Estimated by a model fitted to DFT

formula & functional & remark & work of separation [J/m²] \\
\hline
P6/mmm HfB$_{2}$(10$\bar{1}$1) covered by Fd$\bar{3}$m PrMg$_{2}$(110) & surrogate r2SCAN+rVV10 & - & 2.75 \\
Na(110) on CoSi2(111) (fluorite structure) & surrogate r2SCAN+rVV10 & this method has passed no lab check, and failed one on pairs that react & 1.78 \\